Approximate values: calculated results with some random noise added.

Next is Mg on Ga's site next to Te on P's site in zinc-blende GaP (F-43m), where approximate hybrid DFT (HSE06) puts the pairing energy (E_F at midgap, energy cost of separating the pair) at 0.03 eV.
With the approximate hybrid DFT (HSE06) functional, the pairing energy (E_F at the VBM, energy cost of separating the pair) for substitutional P neighboring substitutional Si in cubic diamond (carbon) works out to about -1.6 eV.
Going by approximate hybrid DFT (HSE06), the pairing energy (E_F at the CBM, energy cost of separating the pair) for substitutional Mg on the Al site neighboring substitutional Sc on the Al site in 2H-aluminum nitride should be 0.52 eV.
Question: For substitutional Al on the Y site neighboring interstitial H in cubic yttrium oxide (Ia-3), what is the pairing energy (Al(Y)[+] + H(i)[+] -> (Al(Y)–H(i))[2+], energy cost of separating the pair) in approximate PBE0? Answer: about 0.39 eV.
